Rough figures, taken from calculations and perturbed at random

- beta-SiC, C_Si-O_C pair: approximate HSE06 pair binding energy (C_Si(0) + O_C(+1) → C_Si–O_C(+1)) 1.55 eV
- diamond cubic Si (Fd-3m), Zn on Si's site next to interstitial Si: approximate HSE06 (remark: Zn_Si–Si_i(+1) has rearranged away from the named sites) binding energy (positive if they attract) (Fermi level at mid-gap) 3.59 eV
- ferroelectric orthorhombic HfO2, N_O-Ta_Hf pair: approximate HSE06 (remark: some electrons of N_O–Ta_Hf(-4) may be the host's own; some electrons of Ta_Hf(-3) may be the host's own) pair binding energy (N_O(-1) + Ta_Hf(-3) → N_O–Ta_Hf(-4)) -0.13 eV
- bixbyite In2O3 (Ia-3), Ti on the In site paired with interstitial O: approximate HSE06 binding energy (positive if they attract) (Ti_In(+1) + O_i(0) → Ti_In–O_i(+1)) 0.8 eV
- hexagonal La2O3, first-neighbour pair formed by Zr on the La sublattice and one Ge atom in place of a host La atom: approximate HSE06 energy gain upon Ge_La(+1) + Zr_La(+1) → Ge_La–Zr_La(+2) 0.34 eV